- LuAl on amorphous Al2O3: ML-r2SCAN (remark: a learned potential made the glass) unrelaxed work of separation 2.97 J/m²
- W, isolated La impurity: ML-r2SCAN heat of solution from its element 4.82 eV